Surrogate-model predictions

compound	method	remark	interface separation energy [J/m2]
orthorhombic CaCl2(100) covered by cubic LaTe(100)	ML-estimated r2SCAN+rVV10	this method failed a lab check: work of separation	0.32